# Learned estimates of DFT results

With ML-r2SCAN+rVV10, we obtain for P4/mbm KAlF4(102) on I-42d ZnGeP2(100) (remark: this method failed a lab check) a work of interfacial separation of 0.31 J/m2.